Output of a DFT surrogate for possibly hypothetical materials.

Q: What does ML-r²SCAN give for the ScTiHf(010) surface (#65)?
A: The surface formation energy is 1.46 J/m2.

Task: estimate the ML-r²SCAN result for LiY4CoAg3Pd5 (#139).
Answer: Drude plasma frequency 3.40 eV

Q: What does ML-r²SCAN give for ZrTaMo9C8 (#12)?
A: The predicted Eg is 0.00 eV.

Task: estimate the ML-HSE06 result for Cs3Mg2CaF9 (P-3m1).
Answer: predicted Eg 9.20 eV